{"formula": "BiScZr8Se8S8", "sg": "#12", "xc": "ML-r²SCAN, quasi-harmonic to first order", "mean linear thermal expansion coefficient at 300 K from r2SCAN [×10⁻⁶ K⁻¹]": 12.5}
{"formula": "YLaC", "sg": "#12", "xc": "ML-DFT (r2SCAN)", "direction-averaged coefficient of linear thermal expansion (CLTE) at 300 K [×10⁻⁶ K⁻¹]": 8.2}
{"formula": "Hf3Te2", "sg": "#139", "xc": "ML-r²SCAN+rVV10", "direction-averaged coefficient of linear thermal expansion (CLTE) at 300 K [×10⁻⁶ K⁻¹]": 10.1}
{"formula": "In3AlS6", "sg": "R3", "xc": "ML-r²SCAN+rVV10", "direction-averaged coefficient of linear thermal expansion (CLTE) at 300 K [×10⁻⁶ K⁻¹]": 9.1}
{"formula": "Ti20Pm3P6", "sg": "#225", "xc": "ML-r²SCAN, quasi-harmonic to first order", "mean linear thermal expansion coefficient at 300 K from r2SCAN [×10⁻⁶ K⁻¹]": 8.7}
{"formula": "Ca7Si2As8Ir2Pd14", "sg": "#139", "xc": "ML-DFT (r2SCAN)", "direction-averaged coefficient of linear thermal expansion (CLTE) at 300 K [×10⁻⁶ K⁻¹]": 13.9}
{"formula": "V3BiSbTe3", "sg": "P2/m", "xc": "ML-r²SCAN+rVV10, quasi-harmonic to first order", "mean linear thermal expansion coefficient at 300 K from r2SCAN [×10⁻⁶ K⁻¹]": 12.4}
{"formula": "Ti2Si", "sg": "#140", "xc": "ML-DFT (r2SCAN)", "direction-averaged coefficient of linear thermal expansion (CLTE) at 300 K [×10⁻⁶ K⁻¹]": 7.5}